{"compound": "NaInHfS4", "space_group": "Imm2", "method": "ML-r2SCAN+rVV10", "CBM effective mass [m₀]": 0.5}
{"compound": "Ba2TeSe", "space_group": "Pna21", "method": "ML-r2SCAN+rVV10", "remark": "without LO-TO splitting", "highest Γ-point phonon frequency [1/cm]": 132}
{"compound": "a-SiO2/a-HfO2 interface with Ge–Sr oxide interlayer (cation ratio 75:25)", "method": "ML-r2SCAN meta-GGA", "remark": "a learned potential made the glass; this method failed a lab check; the HfO2 is largely crystalline", "threshold-voltage change (ΔVTH) [V]": -0.41}
{"compound": "non-crystalline ZrO2-SiO2-ZnO (29 mol% SiO2 and 28 mol% ZnO, balance ZrO2)", "method": "ML-r2SCAN+rVV10", "remark": "a learned potential made the glass", "Young modulus [GPa]": 104}
{"compound": "LiMgAlP2", "space_group": "P21/c", "method": "ML-r2SCAN meta-GGA", "compression modulus [GPa]": 59}
{"compound": "single-layer SnSe2 contacted by ZrSiS", "method": "ML-r2SCAN+rVV10", "unrelaxed work of separation W_sep [J m⁻²]": 0.3}
{"compound": "(201)-oriented CaNi2O4 surface", "space_group": "C2/m", "method": "ML-r2SCAN meta-GGA", "ionisation energy [eV]": 4.7}
{"compound": "single-layer MoSi2N4 contacted by graphite", "method": "ML-r2SCAN+rVV10", "unrelaxed work of separation W_sep [J m⁻²]": 0.3}